None of the values below was calculated or measured; each is a machine-learned estimate of what the named method would yield. Some random noise has been added.

Here the interstitial binding energy (relative to the existing neutral cluster and a distant neutral interstitial, positive if bound) for a complex of one vacancy and one Sn on adjoining lattice sites in α-Ge after capturing one Ag atom in an interstitial position is given by estimated HSE06 as about 3.1 eV.
Based on estimated r2SCAN, the dopant segregation energy for the tin/silicon (001) heterointerface hosting interstitial Au (remark: an idealized interface) is estimated at about -2.75 eV.
For an interface between WNi4 and germanium (111) containing interstitial Pd (remark: an idealized interface), the energy of segregation (dopant at the optimal interface site minus dopant in the semiconductor) at the estimated r2SCAN level of theory is -1.8 eV.
Our estimated r2SCAN estimate of the segregation energy (best interface site versus semiconductor bulk, negative values favour pile-up) for an extra Cl atom between lattice sites at the boundary between silicon (001) and a film of titanium dioxide (remark: an idealized interface; a learned potential made the glass) is -4.55 eV.
The estimated r2SCAN number for the interface segregation energy (lowest-energy interface site minus semiconductor bulk site) of a single Fe interstitial at the plane of contact between titanium disilicide and germanium (111) (remark: an idealized interface) is -2.6 eV.
The estimated HSE06 result for the binding energy (positive = bound) for neutral pair from neutral constituents of a vacancy of In next to Cd on In's site in CuAu-I ordered InGaAs2 (P-4m2, an ordered alloy) is 0.70 eV.
Checked the estimated HSE06 binding energy Eb (isolated defects minus complex) for neutral defects for Cu on Zr's site next to interstitial H in monoclinic ZrO2 (P21/c) and got 4.5 eV.
Estimated segregation energy for the C interstitial at the interface that silicon (001) forms with AuSn (remark: an idealized interface) (estimated r2SCAN): -1.1 eV.
For the binding energy (positive if they attract) (between neutral defects) of the Mn-F pair (Mn_i–F_O) in hexagonal La2O3 (P-3m1, #164), estimated HSE06 yields 0.3 eV.
Method: estimated r2SCAN; property: interface segregation energy; structure: a single S atom replacing Ge at the interface of sodium on germanium (111) (remark: an idealized interface); value: -3.7 eV.
When a single Na interstitial at the interface of tungsten digermanide on silicon (111) (remark: an idealized interface) is treated with estimated r2SCAN, the interfacial segregation energy is -0.17 eV.
For Zr at an interstitial site in the interfacial region of PdSn/silicon (111) (remark: an idealized interface), estimated r2SCAN gives the interface segregation energy as -3.2 eV.
Note on the Na interstitial next to the S interstitial in silicon (Si): pairing energy (neutral pair from neutral constituents, energy cost of separating the pair) with estimated HSE06 is 1.5 eV.
Note that the estimated r2SCAN+rVV10 film-substrate work of separation (including relaxation, with the impurity remaining on the surface where it is more stable) for niobium (110) on titanium nitride (001) (rock salt structure) with B at a dose of 1.0e15 cm^-2 where the two meet (remark: this method has passed no lab check, and failed one on pairs that react) is 3.07 J m⁻².
The pair binding energy (neutral defects, positive = bound) obtained with estimated HSE06 for the complex formed by a vacancy on the Si sublattice and a Pt dopant on a Ge site in zinc-blende SiGe (an ordered alloy) is 1.72 eV.
Using estimated r2SCAN, we find that the best-site segregation energy for the titanium nitride/germanium (110) heterointerface hosting an extra vanadium atom between lattice sites (remark: an idealized interface) is -3.5 eV.
The association energy for neutral defects (energy cost of separating the pair) for the Ag_Si–Pd_Si center in silicon-I, according to estimated HSE06, is 0.4 eV.
The entry for the molybdenum–nitrogen complex (Moᵢ–N(O)) in C-type Sc₂O₃ records the estimated HSE06 pairing energy (positive = bound) for neutral defects as 4.3 eV.
